# Approximate values from a learned model for materials that may not exist (not simulated directly)

Formula	Symmetry	Case	Method	Remark	Result
interface of β-Al1.25In0.5Ga0.25O3 with β-Ga2O3, (001) orientation, at the in-plane lattice constant of β-Al0.5Ga1.5O3	-	-	an ML model of a dielectric-dependent hybrid+SOC	this method failed a lab check	valence band offset E_v(first layer) − E_v(second layer) -0.05 eV
FeSe2(101)/LaOBr(001), coincidence cell 2	-	-	ML-r2SCAN+rVV10 with HSE06 band edges	-	valence band offset E_v(film) − E_v(substrate) 2.38 eV
TaSb3O8	P-1, No. 2	Si incorporated on the Sb sublattice (Si_Sb)	ML-DD-RSH-CAM	further charges may be stable	(−1/0) thermodynamic transition level above the valence band edge 2.28 eV
melt-quenched amorphous Zn0.56Ga0.19In0.13W0.12O1.4	-	-	ML-r2SCAN	a learned potential made the glass	zero-frequency dielectric constant 14.0
amorphous Zn69Si24Mg7 oxide	-	-	ML-r2SCAN+rVV10	a learned potential made the glass	Young modulus 87 GPa
PtSn/β-Ga2O3(100) Schottky contact	-	-	ML-r2SCAN	-	interfacial energy σ 1.48 J/m²
K2Na4Zn2O5	P42/mnm	Ta on Na's site	ML-r2SCAN with HSE06 band edges	further charges may be stable	(0/+1) thermodynamic transition level above the valence band edge 3.22 eV
crystalline W3Nb on top of a-HfO2	-	-	ML-r2SCAN	a learned potential made the glass; this method failed a lab check	effective metal work function 3.87 eV